At the ML-r²SCAN with HSE06's shift level, a-Si0.44Al0.3La0.26O1.72 (remark: a learned potential made the glass; this method failed a lab check) shows an estimated Tauc bandgap E_g of 6.49 eV. At the ML-r²SCAN with HSE06's shift level, a-Si0.52Mg0.4Al0.08O1.56 (remark: a learned potential made the glass; this method failed a lab check) shows an estimated Tauc bandgap E_g of 5.98 eV. At the ML-r²SCAN with HSE06's shift level, a-Ge0.47Se0.35Te0.18 (remark: a learned potential made the glass; this method failed a lab check) shows an estimated Tauc bandgap E_g of 0.66 eV. At the ML-r²SCAN with HSE06's shift level, a-Ti0.37Al0.37Hf0.26O1.81 (remark: a learned potential made the glass; this method failed a lab check) shows an estimated Tauc bandgap E_g of 4.27 eV. At the ML-r²SCAN with HSE06's shift level, a-S0.81Te0.13Ge0.06 (remark: a learned potential made the glass; this method failed a lab check) shows an estimated Tauc bandgap E_g of 1.71 eV. According to ML-r²SCAN with HSE06's shift, amorphous hafnium magnesium oxynitride (Mg/(Hf+Mg) = 0.1, N/(N+O) = 0.55) (remark: a learned potential made the glass; this method failed a lab check) has an estimated Tauc bandgap E_g of 3.16 eV. At the ML-r²SCAN with HSE06's shift level, amorphous Bi34Zr27Co26Y13 oxide (remark: a learned potential made the glass; this method failed a lab check) shows an estimated Tauc bandgap E_g of 3.59 eV. At the ML-r²SCAN with HSE06's shift level, a-Mg0.64Zn0.36O (remark: a learned potential made the glass; this method failed a lab check) shows an estimated Tauc bandgap E_g of 3.11 eV. At the ML-r²SCAN with HSE06's shift level, a-Hf0.56Si0.33Mg0.11O1.89 (remark: a learned potential made the glass; this method failed a lab check) shows an estimated Tauc bandgap E_g of 5.84 eV. According to ML-r²SCAN with HSE06's shift, Ge-Se-Te-Ga glass (33 at.% Se, 16 at.% Te and 5 at.% Ga, balance Ge) (remark: a learned potential made the glass; this method failed a lab check) has an estimated Tauc bandgap E_g of 0.61 eV. According to ML-r²SCAN with HSE06's shift, amorphous aluminum lanthanum yttrium hafnium oxynitride (La/(Al+La+Y+Hf) = 0.26, Y/(Al+La+Y+Hf) = 0.13, Hf/(Al+La+Y+Hf) = 0.12, N/(N+O) = 0.42) (remark: a learned potential made the glass; this method failed a lab check) has an estimated Tauc bandgap E_g of 3.75 eV. According to ML-r²SCAN with HSE06's shift, a-Se0.64Si0.22Te0.14 (remark: a learned potential made the glass; this method failed a lab check) has an estimated Tauc bandgap E_g of 1.47 eV.